{"formula": "Mg3Ta2PtZn3", "sg": "P-62m, no. 189", "xc": "ML-DFT (r2SCAN)", "predicted VBM–CBM gap [eV]": 0.00}
{"formula": "Ba3MgPu2O9", "sg": "P-3m1, no. 164", "xc": "ML-r2SCAN+U", "predicted VBM–CBM gap [eV]": 1.60}